Rough figures, taken from calculations and perturbed at random

Crystal & Symmetry & Case & Functional & Remark & Result \\
\hline
hexagonal BN & - & Al_B-Mg_B pair & approximate HSE06 & Al_B–Mg_B(+1) has rearranged away from the named sites; Al_B–Mg_B(0) has rearranged away from the named sites & energy of the +1/0 transition below the conduction band bottom 5.52 eV \\
silicon & - & As on Si's site next to S on Si's site & approximate HSE06 & - & binding energy (positive if they attract) (between neutral defects) 1.54 eV \\
hexagonal La2O3 & - & interstitial O atom as a nearest neighbour of Si occupying one La site & approximate HSE06 & - & E_B (neutral) 2.86 eV \\
monoclinic HfO2 & - & Ba_Hf substitutional defect paired with substitutional Sc on the Hf site at nearest-neighbour distance & approximate HSE06 & the host may rearrange around Ba_Hf–Sc_Hf(0); the host may rearrange around Ba_Hf(+1); a lower state of Ba_Hf(+1) may be missing & association energy for Ba_Hf(+1) + Sc_Hf(-1) → Ba_Hf–Sc_Hf(0) 0.96 eV \\
baddeleyite (ZrO2) & - & nearest-neighbor pair of a silicon atom occupying a zirconium site and substitutional germanium on the zirconium sublattice & approximate HSE06 & - & binding energy of the complex formed via Ge_Zr(-2) + Si_Zr(0) → Ge_Zr–Si_Zr(-2) 0.69 eV \\
θ-Al2O3 & - & nearest-neighbor pair of an O vacancy and a vacancy on the Al site & approximate HSE06 & v_Al(-3) may not be converged & association energy for v_Al(-3) + v_O(+1) → v_Al–v_O(-2) 2.78 eV \\
HfSiO4 & I41/amd & empty Si lattice site next to the Ti_Hf substitutional defect & approximate HSE06 & the host may rearrange around Ti_Hf–v_Si(+1); a lower state of Ti_Hf–v_Si(+1) may be missing; Ti_Hf–v_Si can rearrange into a lower defect; v_Si(0) can rearrange into a lower defect; v_Si can rearrange into a lower defect & binding energy (positive if they attract) (Ti_Hf(+1) + v_Si(0) → Ti_Hf–v_Si(+1)) 2.88 eV \\
diamond & - & Ge at a C site next to a Mg atom occupying a C site & approximate HSE06 & - & E(+1/0) − E_VBM 0.42 eV \\
Ge & Fd-3m & In on the Ge site paired with a Ge vacancy, q = -1, diamond-cubic & approximate HSE06 & At the lowest form or the saddle a carrier is only weakly bound, and spreads over much of the supercell & migration enthalpy (in all three dimensions) 1.9 eV \\
α-quartz SiO2 & - & nearest-neighbor pair of an oxygen interstitial and a tin atom occupying a silicon site & approximate HSE06 & - & neutral-state association energy 0.2 eV \\
rutile SnO2 & P42/mnm & Sb replacing a Sn atom paired with a H atom at an interstitial site & approximate HSE06 & - & neutral binding energy -0.96 eV \\
Hf0.5Zr0.5O2 in hafnia's polar orthorhombic form, with Hf and Zr in alternate (001) planes & - & lanthanum in place of one zirconium atom next to strontium on the hafnium site & approximate HSE06 & - & binding energy (positive if they attract) (La_Zr(-1) + Sr_Hf(-2) → La_Zr–Sr_Hf(-3)) -0.23 eV \\